Estimates for ideal, clean interfaces

Crystal; Functional; Remark; Result
MgPd(111) [Pm-3m] with a ScB2(10-11) [P6/mmm] overlayer; estimated r2SCAN+rVV10; -; interface separation energy 2.71 J/m2
Fm-3m Ag(110) on Fm-3m ScSb(100); estimated r2SCAN+rVV10; -; interface separation energy 1.34 J/m2
R-3m KDyS2(0001) on I4/mmm Sr4P2O(110); estimated r2SCAN+rVV10; -; interface separation energy 0.79 J/m2
AlF3(0001) [R-3c] with a CuAl2(110) [I4/mcm] overlayer; estimated r2SCAN+rVV10; this method failed a lab check: work of separation; interface separation energy 0.55 J/m2
Pt(100) [Fm-3m] with an YIr2(110) [Fd-3m] overlayer; estimated r2SCAN+rVV10; -; interface separation energy 4.47 J/m2
PtSn2(110) [Fm-3m] with an AuSn4(010) [Ccce] overlayer; estimated r2SCAN+rVV10; -; interface separation energy 0.98 J/m2
PdCoO2(0001) [R-3m] with a LiTl(110) [Pm-3m] overlayer; estimated r2SCAN+rVV10; -; interface separation energy 3.37 J/m2
Fm-3m La(111) on I41/amd ZrSiO4(100); estimated r2SCAN+rVV10; this method failed a lab check: work of separation; interface separation energy 1.65 J/m2
Ni(001) on HfSi(111) (FeB structure); estimated r2SCAN+rVV10; this method has passed no lab check, and failed one on pairs that react; work of interfacial separation per unit area 4.51 J/m2
Sr3SiO5(110) [P4/ncc] with a BaAg5(11-21) [P6/mmm] overlayer; estimated r2SCAN+rVV10; this method failed a lab check: work of separation; interface separation energy 1.25 J/m2
CuAu(101) in contact with SrSnO3(001) (orthorhombic perovskite structure); estimated r2SCAN+rVV10; this method failed a lab check: a work of adhesion's change between two substrates; work of interfacial separation per unit area 1.26 J/m2
SmRh(110) [Pm-3m] with a PdGe(111) [Pnma] overlayer; estimated r2SCAN+rVV10; -; interface separation energy 2.64 J/m2
Bi2SiO5(100) [Cmc2_1] with a LaRu2(110) [Fd-3m] overlayer; estimated r2SCAN+rVV10; this method failed a lab check: work of separation; interface separation energy 2.71 J/m2
ScAs(100) [Fm-3m] with a ZrTe3(001) [P2_1/m] overlayer; estimated r2SCAN+rVV10; -; interface separation energy 0.58 J/m2
Pm-3m TaIr3(111) on Fddd RuGa2(001); estimated r2SCAN+rVV10; this method failed a lab check: work of separation; interface separation energy 4.72 J/m2
TmMg(110) [Pm-3m] with a Co2MnGe(100) [Fm-3m] overlayer; estimated r2SCAN+rVV10; -; interface separation energy 3.81 J/m2